amorphous 57.4Al<sub>2</sub>O<sub>3</sub>–36.1SnO<sub>2</sub>–6.6Y<sub>2</sub>O<sub>3</sub> (mol%) by ML-r2SCAN (remark: a learned potential made the glass) => static dielectric constant 11.0